Machine-learning estimates, not calculations

Compound & Symmetry & Case & Functional & Result \\
\hline
monoclinic HfO2 & - & one La atom in place of a host Hf atom and one F atom in place of a host O atom on neighbouring sites & ML-estimated HSE06 & binding energy with the Fermi level at the host's own trapped hole's level 0.08 eV \\
diamond cubic Si & Fd-3m & interstitial Be next to interstitial Cl & estimated HSE06 & energy gain upon Be_i(0) + Cl_i(0) → Be_i–Cl_i(0) 1.14 eV \\